Machine-learning estimates (not simulated directly).

formula, space group, method, predicted bandgap [eV]
triclinic CaRbCs6IBr8, "P-1, triclinic", ML-HSE06, 5.17
Rb4Y7Hg4BiO16, R-3, ML-HSE06, 2.89
rhombohedral VCd4Na3Se8, "R3, rhombohedral", ML-GW (G₀W₀@HSE06), 2.06
triclinic RbTeSbO6, "P-1, triclinic", ML-HSE06, 4.35
triclinic ThK4O4, "P-1, triclinic", ML-HSE06, 3.17
Ba3Ga5Cu10Bi2, P4/mmm, ML-HSE06, 0.00
monoclinic MoCs6Se2S6O6, "Pm, monoclinic", ML-HSE06, 2.66
Sr2MnWO6, P21/c, ML-HSE06, 3.04
monoclinic NbMg8Sb3N12, "P2, monoclinic", ML-HSE06, 3.00
tetragonal RuGdPO, "P4/nmm, tetragonal", ML-HSE06, 0.00
orthorhombic Bi2AlNaSr2, "Ibam, orthorhombic", ML-HSE06, 0.25
Ga2SeS5, P-4c2, ML-HSEsol, 1.99